# A fitted model's guesses for real and hypothetical materials (not simulated directly)

With ML-r2SCAN meta-GGA, we obtain for hexagonal Ni<sub>3</sub>Rh<sub>4</sub> (P6<sub>3</sub>/m) a compression modulus of 238 GPa. Calculations on Mg on Be's site in BeGeAs2 (I-42d) (in the growth that favours it most) with ML-r2SCAN with HSE06 band edges (remark: further charges may be stable) yield a formation energy with the Fermi level at midgap of 0.67 eV. Calculations on the junction between CaGe<sub>0.25</sub>Ti<sub>0.75</sub>O<sub>3</sub> and SrSn<sub>0.5</sub>Zr<sub>0.5</sub>O<sub>3</sub> on PrScO<sub>3</sub>(001) with an ML model of a dielectric-dependent hybrid + spin-orbit coupling (remark: this method failed a lab check) yield a conduction band offset of SrZr<sub>0.5</sub>Sn<sub>0.5</sub>O<sub>3</sub> with respect to CaTi<sub>0.75</sub>Ge<sub>0.25</sub>O<sub>3</sub> of 2.30 eV. Calculations on trigonal Mn<sub>3</sub>Zr(11-21) surface (P321) with ML-r2SCAN meta-GGA yield a γ<sub>surf</sub> of 1.90 J m-2.